Surrogate-model predictions

We ran ML-predicted r2SCAN on Fe atom at an interstitial site in charge state +2 in HfO2 (polar orthorhombic) and found that its hopping barrier for long-range diffusion is 2.69 eV.

We ran ML-estimated HSE06 on the Ba_Y-Sn_Y pair in cubic Y2O3 (Ia-3) and found that its binding energy of the complex formed via Ba_Y(0) + Sn_Y(+1) → Ba_Y–Sn_Y(+1) is 0.56 eV.

We ran ML-estimated HSE06 on Ag at a site normally held by Si paired with I on the O sublattice at nearest-neighbour distance in ZrSiO4 (I41/amd) (remark: shallow levels aren't counted) and found that its ε(+1/0) above the valence band maximum is 1.34 eV.

When a nearest-neighbor pair of an extra, interstitial Cl atom and Be replacing an Al atom in wurtzite AlN is calculated with surrogate HSE06, the binding energy (positive if they attract) (Be_Al(-1) + Cl_i(-1) → Be_Al–Cl_i(-2)) is 0.19 eV.

When the nearest-neighbour pair of an empty Zr lattice site and substitutional Ni on the Zr site in monoclinic ZrO2 (P21/c) is calculated with surrogate HSE06, the charge-conserving binding energy for Ni_Zr(-2) + v_Zr(0) → Ni_Zr–v_Zr(-2) is 0.84 eV.

We ran surrogate HSE06 on the nearest-neighbour configuration of As occupying one Si site and the Cu_i defect in c-Si (remark: shallow levels aren't counted) and found that its ε(+1/0) referenced to the valence band edge is 0.76 eV.

We ran ML-estimated r2SCAN on substitutional C on the O sublattice diffusing with a O vacancy in charge state 0 in wurtzite BeO and found that its migration barrier is 3.08 eV.

When a nearest-neighbor pair of an In atom occupying a Zn site and Cd at a Zn site in wurtzite ZnO is calculated with ML-predicted HSE06, the neutral binding energy is 0.04 eV.

When a silicon atom at an interstitial site beside substitutional bismuth on the silicon sublattice in 3C-SiC is calculated with surrogate HSE06 (remark: shallow levels aren't counted), the ε(+1/0) measured down from the conduction band edge is 0.16 eV.

We ran ML-r2SCAN on substitutional Mo on the Ga sublattice diffusing with a Ga vacancy [-2] in GaN (wurtzite) and found that its long-range migration barrier is 2.74 eV.

When interstitial Hf atoms, q = +2 in Ga2O3 (β-phase) is calculated with estimated r2SCAN, the migration barrier is 1.88 eV.

We ran ML-HSE06 on interstitial F next to interstitial K in α-quartz SiO2 and found that its binding energy (positive if they attract) (F_i(-1) + K_i(-1) → F_i–K_i(-2)) is -0.13 eV.

We ran ML-HSE06 on a complex of Ba in place of one Zn atom and Re in place of one Zn atom in InGaZnO4 (P2/m) (an ordered alloy) (remark: shallow levels aren't counted) and found that its ε(+4/+3) above the valence band maximum is 0.97 eV.

When substitutional K on the Si sublattice beside a B atom occupying a Si site in SiGe, ordered as zinc blende (the real alloy is random) is calculated with ML-predicted HSE06, the pair binding energy (B_Si(-1) + K_Si(-1) → B_Si–K_Si(-2)) is 0.31 eV.

We ran ML-estimated HSE06 on a missing B atom beside a Mg_B substitution in bulk hexagonal BN and found that its fixed-charge binding energy (q = -1) is 3.23 eV.

We ran ML-estimated HSE06 on the first-neighbour pair formed by an extra F atom between lattice sites and a single H interstitial in zinc-blende ZnTe and found that its binding energy (positive if they attract) (F_i(-1) + H_i(-1) → F_i–H_i(-2)) is -0.24 eV.

When As on O's site next to Na on Mg's site in MgO (Fm-3m) is calculated with ML-HSE06, the charge-neutral pair binding energy is 2.6 eV.

We ran ML-HSE06 on the O_i defect paired with a single Sc atom replacing La at nearest-neighbour distance in hexagonal La2O3 and found that its association energy for Sc_La(0) + O_i(+2) → Sc_La–O_i(+2) is 0.45 eV.

We ran ML-HSE06 on Y on the In site beside an Ag atom occupying a Ga site in CuAu-I ordered InGaAs2 (P-4m2) (an ordered alloy) and found that its reaction energy gain for Ag_Ga(-2) + Y_In(0) → Ag_Ga–Y_In(-2) is -0.04 eV.

We ran ML-estimated HSE06 on a nearest-neighbor pair of a Zn_Al substitution and Ca at an Al site in α-Al2O3 (R-3c) (remark: shallow levels aren't counted) and found that its E(0/-1) − E_VBM is 1.18 eV.

When F replacing a Se atom next to Mo replacing a W atom in 2H-WSe2 (P63/mmc) is calculated with ML-estimated HSE06, the complex binding energy with E_F at the valence band's top is 0.06 eV.

We ran ML-HSE06 on Cl on the S site next to substitutional Nb on the Zn sublattice in zinc-blende ZnS (F-43m) and found that its binding energy (positive if they attract) (Cl_S(+1) + Nb_Zn(+1) → Cl_S–Nb_Zn(+2)) is -0.38 eV.

We ran ML-HSE06 on interstitial Co directly beside an extra Li atom between lattice sites in ZB InP and found that its binding energy with pair and constituents neutral is -0.19 eV.

We ran estimated HSE06 on substitutional Ge on the Si site with an extra Fe atom between lattice sites as its nearest neighbour in HfSiO4 (I41/amd) (remark: shallow levels aren't counted) and found that its transition level above valence band (+4/+3) is 0.24 eV.